Learned estimates of DFT results for materials that may not exist (not simulated directly):

## Zn0.1875Cd0.8125Se/In0.8125Al0.0625Ga0.125As interface, coherently strained to (001)-oriented GaAs
ML-HSE06 with spin–orbit coupling results
remark: this method failed a lab check
band offset VBM(Zn0.1875Cd0.8125Se) − VBM(In0.8125Al0.0625Ga0.125As): -0.86 eV

## GaAs0.3125P0.6875/In0.25Ga0.75As interface, coherently strained to (001)-oriented GaAs
ML-HSE06 with spin–orbit coupling results
remark: this method failed a lab check
band offset VBM(GaAs0.3125P0.6875) − VBM(In0.25Ga0.75As): -0.29 eV

## In0.9375Ga0.0625As/In0.5625Ga0.4375P interface, coherently strained to (001)-oriented InP
ML-HSE06 with spin–orbit coupling results
remark: this method failed a lab check
band offset VBM(In0.9375Ga0.0625As) − VBM(In0.5625Ga0.4375P): 0.40 eV

## Si0.4375Ge0.5625/In0.1875Ga0.8125P interface, coherently strained to (001)-oriented Si0.75Ge0.25
ML-HSE06 with spin–orbit coupling results
remark: this method failed a lab check
band offset VBM(Si0.4375Ge0.5625) − VBM(In0.1875Ga0.8125P): 0.62 eV

## CdS0.875Se0.125/In0.125Al0.0625Ga0.8125As interface, coherently strained to (001)-oriented In0.5625Ga0.4375As0.8125Sb0.1875
ML-HSE06 with spin–orbit coupling results
remark: this method failed a lab check
band offset VBM(CdS0.875Se0.125) − VBM(In0.125Al0.0625Ga0.8125As): -1.35 eV

## Zn0.6875Cd0.3125Te/Zn0.5Mg0.5Se0.125Te0.875 interface, coherently strained to (110)-oriented CdSe
ML-HSE06 with spin–orbit coupling results
remark: this method failed a lab check
band offset VBM(Zn0.6875Cd0.3125Te) − VBM(Zn0.5Mg0.5Se0.125Te0.875): 0.48 eV

## Al0.8125Ga0.1875As/In0.5Al0.4375Ga0.0625As interface, coherently strained to (001)-oriented AlP0.875Sb0.125
ML-HSE06 with spin–orbit coupling results
remark: this method failed a lab check
band offset VBM(Al0.8125Ga0.1875As) − VBM(In0.5Al0.4375Ga0.0625As): -0.39 eV

## GaP0.1875Sb0.8125/In0.6875Al0.3125As interface, coherently strained to (001)-oriented InAs
ML-HSE06 with spin–orbit coupling results
remark: this method failed a lab check
band offset VBM(GaP0.1875Sb0.8125) − VBM(In0.6875Al0.3125As): 0.60 eV

## In0.625Al0.1875Ga0.1875Sb/Hg0.3125Cd0.6875Se0.125Te0.875 interface, coherently strained to (001)-oriented CdTe
ML-HSE06 with spin–orbit coupling results
remark: this method failed a lab check
band offset VBM(In0.625Al0.1875Ga0.1875Sb) − VBM(Hg0.3125Cd0.6875Se0.125Te0.875): 0.45 eV

## GaAs0.9375P0.0625/Ge on AlAs(001)
ML-HSE06 with spin–orbit coupling results
remark: this method failed a lab check
band offset VBM(GaAs0.9375P0.0625) − VBM(Ge): -0.59 eV

## In0.3125Al0.6875As0.75P0.25/AlAs0.9375Sb0.0625 interface, coherently strained to (001)-oriented InP
ML-HSE06 with spin–orbit coupling results
remark: this method failed a lab check
band offset VBM(In0.3125Al0.6875As0.75P0.25) − VBM(AlAs0.9375Sb0.0625): -0.05 eV

## In0.4375Al0.5625As/In0.125Al0.875As interface, coherently strained to (001)-oriented InP
ML-HSE06 with spin–orbit coupling results
remark: this method failed a lab check
band offset VBM(In0.4375Al0.5625As) − VBM(In0.125Al0.875As): 0.05 eV

## Zn0.5625Cd0.4375Se/AlAs on In0.5Al0.5As(001)
ML-HSE06 with spin–orbit coupling results
remark: this method failed a lab check
band offset VBM(Zn0.5625Cd0.4375Se) − VBM(AlAs): -0.53 eV

## AlAs0.8125Sb0.1875/In0.8125Al0.1875As0.75Sb0.25 interface, coherently strained to (001)-oriented GaSb
ML-HSE06 with spin–orbit coupling results
remark: this method failed a lab check
band offset VBM(AlAs0.8125Sb0.1875) − VBM(In0.8125Al0.1875As0.75Sb0.25): -0.19 eV

## In0.3125Al0.6875As0.3125Sb0.6875/In0.25Al0.75As0.625Sb0.375 interface, coherently strained to (001)-oriented GaSb
ML-HSE06 with spin–orbit coupling results
remark: this method failed a lab check
band offset VBM(In0.3125Al0.6875As0.3125Sb0.6875) − VBM(In0.25Al0.75As0.625Sb0.375): 0.13 eV

## Al0.875Ga0.125As0.8125Sb0.1875/Al0.1875Ga0.8125As0.875P0.125 interface, coherently strained to (001)-oriented InP
ML-HSE06 with spin–orbit coupling results
remark: this method failed a lab check
band offset VBM(Al0.875Ga0.125As0.8125Sb0.1875) − VBM(Al0.1875Ga0.8125As0.875P0.125): -0.22 eV